Estimated by a model fitted to DFT

Formula; Space group; Case; Functional; Result
wurtzite AlN; P6₃mc; (Si_{Al}–Nb_{Al}) defect complex; estimated hybrid DFT (HSE06); Eb (positive = bound) for Nb_{Al}²⁻ + Si_{Al}¹⁺ ⇌ (Nb_{Al}–Si_{Al})¹⁻ 1.37 eV
Si₂N₂O; Cmc2₁; (Hf_{Si}–B_{Si}) defect complex; ML-estimated hybrid DFT (HSE06); Eb (positive = bound) for B_{Si}¹⁻ + Hf_{Si}⁰ ⇌ (B_{Si}–Hf_{Si})¹⁻ 0.38 eV
cubic diamond (C); -; (P_{C}–K_{C}) defect complex; ML-hybrid DFT (HSE06); Eb (positive = bound) for K_{C}¹⁺ + P_{C}¹⁺ ⇌ (K_{C}–P_{C})²⁺ -0.03 eV
tungstenite (WS₂); P6₃/mmc; (Hᵢ–P_{S}) defect complex; ML-estimated hybrid DFT (HSE06); Eb (positive = bound) for neutral defects 2.85 eV
alpha-Al₂O₃; -; (Zr_{Al}–Si_{O}) defect complex; ML-predicted hybrid DFT (HSE06); Eb (positive = bound) for Si_{O}²⁻ + Zr_{Al}⁰ ⇌ (Si_{O}–Zr_{Al})²⁻ 1.02 eV
α-quartz SiO₂; P3₂21; (Naᵢ–Naᵢ) defect complex; ML-predicted hybrid DFT (HSE06); Eb (positive = bound) for Naᵢ¹⁻ + Naᵢ¹⁺ ⇌ (Naᵢ–Naᵢ)⁰ 2.23 eV
rhombohedral LaAlO₃; -; (Niᵢ–Ti_{La}) defect complex; ML-predicted hybrid DFT (HSE06); Eb (positive = bound) for Ti_{La}¹⁺ + Niᵢ¹⁺ ⇌ (Ti_{La}–Niᵢ)²⁺ 0.69 eV
diamond-cubic Ge; Fd-3m; Te on Ge's site next to interstitial Na; ML-estimated hybrid DFT (HSE06); Eb (positive = bound) for Te_{Ge}²⁺ + Naᵢ¹⁺ ⇌ (Te_{Ge}–Naᵢ)³⁺ -0.54 eV
zinc-blende CdTe; F-43m; Nb on Cd's site next to interstitial F; estimated hybrid DFT (HSE06); Eb (positive = bound) for Nb_{Cd}¹⁺ + Fᵢ¹⁻ ⇌ (Nb_{Cd}–Fᵢ)⁰ 0.46 eV
HfSiO4; I41/amd; In on Hf's site next to a vacancy of Si; ML-predicted hybrid DFT (HSE06); Eb (positive = bound) for In_{Hf}¹⁻ + V_{Si}⁴⁻ ⇌ (In_{Hf}–V_{Si})⁵⁻ -1.22 eV
4H-SiC; P6₃mc; (Be_{Si}–Al_{C}) defect complex; ML-predicted hybrid DFT (HSE06); Eb (positive = bound) for Al_{C}¹⁺ + Be_{Si}¹⁻ ⇌ (Al_{C}–Be_{Si})⁰ 2.76 eV
diamond cubic Si; Fd-3m; (Niᵢ–Liᵢ) defect complex; ML-estimated hybrid DFT (HSE06); Eb (positive = bound) for neutral defects 0.08 eV
wurtzite GaN; P63mc; interstitial Ga next to interstitial Li; ML-hybrid DFT (HSE06); Eb (positive = bound) for Gaᵢ¹⁺ + Liᵢ¹⁺ ⇌ (Gaᵢ–Liᵢ)²⁺ -0.11 eV
rocksalt MgO; -; (Ti_{Mg}–Lu_{Mg}) defect complex; surrogate hybrid DFT (HSE06); Eb (positive = bound) for Lu_{Mg}⁰ + Ti_{Mg}⁰ + e⁻ ⇌ (Lu_{Mg}–Ti_{Mg})¹⁻ 0.59 eV
monoclinic Ga₂O₃; -; (Naᵢ–Liᵢ) defect complex; ML-estimated hybrid DFT (HSE06); Eb (positive = bound) for Liᵢ¹⁺ + Naᵢ¹⁺ ⇌ (Liᵢ–Naᵢ)²⁺ -0.19 eV
monoclinic HfO₂; -; (Si_{O}–Nb_{Hf}) defect complex; surrogate hybrid DFT (HSE06); Eb (positive = bound) for Nb_{Hf}¹⁺ + Si_{O}²⁺ ⇌ (Nb_{Hf}–Si_{O})³⁺ 0.51 eV
zinc-blende GaAs; F-43m; P on Ga's site next to interstitial Li; ML-predicted hybrid DFT (HSE06); Eb (positive = bound) for P_{Ga}⁰ + Liᵢ¹⁺ + 2 e⁻ ⇌ (P_{Ga}–Liᵢ)¹⁻ 0.44 eV
monoclinic ZrO2; P21/c; Cl on O's site next to interstitial Na; ML-hybrid DFT (HSE06); Eb (positive = bound) for neutral defects 0.55 eV
bixbyite Y₂O₃; -; (Clᵢ–Li_{Y}) defect complex; ML-predicted hybrid DFT (HSE06); Eb (positive = bound) for EF at the CBM 0 eV
α-quartz GeO₂; -; (Mg_{Ge}–F_{O}) defect complex; estimated hybrid DFT (HSE06); Eb (positive = bound) for F_{O}¹⁺ + Mg_{Ge}²⁻ ⇌ (F_{O}–Mg_{Ge})¹⁻ 2.83 eV
zincblende SiGe; -; (Cᵢ–Y_{Si}) defect complex, ordered arrangement of the alloy atoms; surrogate hybrid DFT (HSE06); Eb (positive = bound) for neutral defects 0.95 eV
bixbyite In₂O₃; Ia-3; (Nᵢ–Ga_{In}) defect complex; ML-predicted hybrid DFT (HSE06); Eb (positive = bound) for Ga_{In}⁰ + Nᵢ¹⁺ ⇌ (Ga_{In}–Nᵢ)¹⁺ 0.55 eV
rutile SnO₂; -; (V_{Sn}–Ge_{Sn}) defect complex; ML-hybrid DFT (HSE06); Eb (positive = bound) for EF at midgap 0.58 eV
2H-MoS₂; -; (Oᵢ–P_{S}) defect complex; surrogate hybrid DFT (HSE06); Eb (positive = bound) for P_{S}¹⁻ + Oᵢ⁰ + h⁺ ⇌ (P_{S}–Oᵢ)⁰ 0.44 eV